# Neural-network predictions for known or invented materials

[ML-r2SCAN] Ba2La6Mn3VNi4Ge16 in P21/c: 33 component of the elastic stiffness tensor in Voigt notation = 131 GPa
[ML-r2SCAN] Mg3PtIn in Pmmn: 33 component of the elastic stiffness tensor in Voigt notation = 95 GPa
[ML-r2SCAN] KCu2PtF8 in C2/m: 33 component of the elastic stiffness tensor in Voigt notation = 81 GPa
[ML-r2SCAN+rVV10] Sr2NiSi in R-3: 33 component of the elastic stiffness tensor in Voigt notation = 37 GPa
[ML-r2SCAN] Ti3O3N in Cmcm: 33 component of the elastic stiffness tensor in Voigt notation = 394 GPa
[ML-r2SCAN+rVV10] BrRhSi in P4/nmm: 33 component of the elastic stiffness tensor in Voigt notation = 29 GPa
[ML-r2SCAN] AgGa2Sn2 in P4/mbm: 33 component of the elastic stiffness tensor in Voigt notation = 74 GPa
[ML-r2SCAN+U] MnGeO4 in P2/c: 33 component of the elastic stiffness tensor in Voigt notation = 486 GPa